{"compound": "Al1 N8 Ta7", "space_group": "Fm-3m", "method": "ML-r2SCAN meta-GGA", "RMS Fermi velocity [×10⁵ m/s]": 6.64}